ML-r2SCAN on a learned potential's paths gives Ga vacancy migration in Hf3ScGa4 in Pm-3m (path: the easiest) a migration energy barrier of 0.8 eV.
ML-r2SCAN+rVV10 gives C16H6Cl2N4 in P2_1/c a CBM effective mass of 4 m_0.